Neural-network predictions for materials that may not exist (not calculations)

CdW2Cl10 [Cc] was studied in ML-HSE06, where its high-frequency dielectric constant equals 3.84.
Within ML-r2SCAN, Sm2Se3O9 [P-1] (remark: without LO-TO splitting) is found to have a highest Γ-point phonon frequency of 891 cm^-1.
the Zn0.6875Cd0.3125S0.3125Se0.6875/Zn0.6875Mg0.3125S0.1875Se0.8125 heterojunction, strained to Ge (110) was studied in ML-HSE06 + SOC (remark: this method failed a lab check), where its E_v(Zn0.6875Cd0.3125S0.3125Se0.6875) - E_v(Zn0.6875Mg0.3125S0.1875Se0.8125) equals 0.24 eV.
Dilute-limit Ti incorporation in Au [Fm-3m] was studied in ML-r2SCAN, where its solution energy E_sol (elemental solute reference) equals -1.16 eV.
Si2Ni2PbO7 [Amm2] was studied in ML-r2SCAN+rVV10, where its isotopically pure average lattice thermal conductivity at 300 K (r2SCAN, BTE) equals 2.43 W/m-K.
melt-quenched amorphous Te67Ge21Ga12 was studied in an ML model of a learned potential, where its volumetric mass density equals 5.29 g/cm^3.
the AlGaP (Al content 87.5%)/Al0.5Ga0.5As0.3125Sb0.6875 heterojunction, strained to Al0.5Ga0.5P (110) was studied in ML-HSE06 + SOC (remark: this method failed a lab check), where its E_c(Al0.5Ga0.5As0.3125Sb0.6875) - E_c(Al0.875Ga0.125P) equals -0.18 eV.
the Al4Au3NiY2 (101) surface [P-4m2] was studied in ML-r2SCAN, where its electron work function equals 3.64 eV.
BiAgGd3RbF14 [C2/m] was studied in ML-r2SCAN, where its hole eff. mass equals 27.1 m0.
Migration of the silicon vacancy in SiAg4In6 [P-6m2] (path: the easiest) was studied in ML-r2SCAN on a learned potential's paths, where its activation barrier for hopping equals 1.18 eV.
Within ML-r2SCAN, BaScF5 [Cmcm] is found to have an electron effective mass m* of 8.4 m0.
Within ML-HSE06 with spin-orbit coupling where it matters, over all directions, Ba2B2O5 [Pbam] is found to have an electron effective mass m* of 0.56 m0.
CuCaS2 [Pnma] was studied in ML-r2SCANh, where its high-frequency dielectric constant equals 6.88.
Within ML-r2SCAN+rVV10 with HSE06 band edges, Ni(001)/lithium niobate-type LiTaO3(11−20) is found to have an n-type SBH of 1.52 eV.
Within ML-r2SCAN+rVV10, As18H18O [P2_1] is found to have a hole eff. mass of 3.4 m0.
the UZnSr2O6 (110) surface [Fm-3m] was studied in an ML model of the study of adsorption in HSE06+D4 (starting from r2SCAN's structures), where its HSE06-D4 adsorption energy of OH equals 0.90 eV.